compound & space group & system & method & energy of occupied surface states above the valence band maximum [eV] \\
\hline
AlSi4C4N & Cmc21 & (010) surface & ML-DFT-r2SCAN & 0.410 \\
Sr2CoF6 & I4/mmm & (102) surface & ML-r2SCAN+U & 0.236 \\
Pb2FeNbO6 & Fm-3m & (100) surface & ML-r2SCAN+U & 0.176 \\
monoclinic Sc$_{6}$Ge$_{4}$S$_{17}$(10-1) & P2/c & - & ML-DFT-r2SCAN & 0.287 \\
monoclinic TeRh$_{2}$Se$_{3}$S$_{3}$(11-1) & C2/c & - & ML-DFT-r2SCAN & 0.174 \\
orthorhombic Zn$_{3}$GaN$_{3}$(010) & Cmc2$_{1}$ & - & ML-DFT-r2SCAN & 0.140 \\
rhombohedral Ca$_{3}$MoO$_{6}$(21-34) & R-3 & - & ML-DFT-r2SCAN & 1.07 \\
trigonal Ba$_{5}$Pa$_{4}$O$_{15}$(0001) & P-3c1 & - & ML-DFT-r2SCAN & 0.170 \\
Sr2LaNbO6 & P21/c & (10-1) surface & ML-DFT-r2SCAN & 0.282 \\
monoclinic Sr$_{2}$BaTeO$_{6}$(110) & C2/m & - & ML-r2SCAN+U & 0.222 \\
orthorhombic La$_{6}$AlO$_{6}$N$_{3}$(010) & Cmcm & - & ML-DFT-r2SCAN & 0.179 \\
Sr2FeUO6 & P21/c & (10-1) surface & ML-r2SCAN+U & 0.195 \\
triclinic BaY$_{2}$SnSe$_{6}$(01-1) & P-1 & - & ML-r2SCAN+rVV10 & 0.226 \\
monoclinic C$_{8}$H$_{10}$SrN$_{2}$O$_{7}$(110) & C2/c & - & ML-r2SCAN+rVV10 & 0.330 \\
tetragonal BaLaCoO$_{4}$(110) & I4mm & - & ML-r2SCAN+U & 0.441 \\
trigonal MgMnS$_{2}$(11-20) & P3m1 & - & ML-DFT-r2SCAN & 0.160 \\
SrGeTeO6 & P312 & (0001) surface & ML-DFT-r2SCAN & 0.238 \\
tetragonal ZrZn$_{3}$Ni$_{3}$PbO$_{9}$(110) & I-42d & - & ML-DFT-r2SCAN & 0.149 \\
K3AlS3 & P21/c & (011) surface & ML-DFT-r2SCAN & 0.256 \\
tetragonal ordered Mg$_{2}$Sn$_{0.5}$Si$_{0.5}$(100) & P4/mmm & - & ML-DFT-r2SCAN & 0.182 \\
Cs7Ga7Si11O36 & Pmm2 & (001) surface & ML-DFT-r2SCAN & 0.345 \\
Mg3ScN3 & I4132 & (100) surface & ML-DFT-r2SCAN & 0.269 \\
CoLiF4 & I4/mcm & (112) surface & ML-DFT-r2SCAN & 0.59 \\
orthorhombic Zn$_{3}$Te$_{2}$S(110) & Cmc2$_{1}$ & - & ML-r2SCAN+rVV10 & 0.230 \\
cubic NiO(110) & Fm-3m & - & ML-r2SCAN+U & 0.63 \\
HfSn2O6 & C2/c & (11-1) surface & ML-DFT-r2SCAN & 0.378 \\
orthorhombic BaTiS$_{3}$(100) & Pnma & - & ML-DFT-r2SCAN & 0.213 \\
double perovskite Sr$_{2}$CaWO$_{6}$(10-1) & P2$_{1}$/c & - & ML-DFT-r2SCAN & 0.81 \\
rhombohedral GdAu$_{3}$O$_{6}$(10-14) & R-3 & - & ML-DFT-r2SCAN & 0.366 \\
Sr2RuF8 & C2/m & (20-1) surface & ML-DFT-r2SCAN & 0.325 \\
BaSrF4 & Cmc21 & (110) surface & ML-DFT-r2SCAN & 0.273 \\
rhombohedral ordered Sr$_{2}$Ge$_{0.5}$Si$_{0.5}$(10-11) & R-3m & - & ML-DFT-r2SCAN & 0.155 \\